Provenance: each value below was estimated by a machine-learned model emulating the named method, and none was calculated or measured. Some random noise has been added.

In the case of the first-neighbour pair formed by Ga occupying one Mo site and Te substituting for S in bulk 2H-MoS2, the pair binding energy (energy of the isolated neutral defects minus that of the neutral pair) from estimated HSE06 is 0.3 eV.
For cubic BN with substitutional Bi on the N site sitting right next to Se on the N sublattice, the pair binding strength (energy by which the neutral pair lies below its separate neutral constituents) at the estimated HSE06 level of theory is 0.38 eV.
For the B_i defect trapped at an empty O lattice site in bixbyite Y2O3, the estimated HSE06 neutral binding energy (referenced to the two isolated neutral defects, positive if pairing is favoured) is 2.29 eV.
If estimated HSE06 is used for a defect pair in SnO2 (P42/mnm) with an interstitial Li atom next to the F_O substitutional defect, the resulting pair dissociation energy (energy needed to split the neutral pair into isolated neutral defects) is 0.27 eV.
Result for the nearest-neighbour configuration of the Ga_Sr substitutional defect and a vacancy on the O sublattice in tetragonal SrTiO3 (remark: all defects neutral), estimated HSE06 level, defect-pair binding energy: 0.9 eV.
Question: For Sr at a site normally held by Si next to F on the O sublattice in α-quartz SiO2, what is the pair binding energy (neutral charge states, negative if unbound) in estimated HSE06? Answer: 7.7 eV.
